Surrogate-model predictions

| Crystal | Case | Method | Result |
|---|---|---|---|
| θ-Al2O3 | As on the O site paired with a Na atom occupying an Al site | ML-HSE06 | Fermi-level-dependent binding energy at the valence band's top 5.21 eV |
| zinc-blende InP | nearest-neighbor pair of a F atom at an interstitial site and substitutional W on the In sublattice | estimated HSE06 | binding energy (positive if they attract) (W_In(+1) + F_i(-1) → W_In–F_i(0)) 0.61 eV |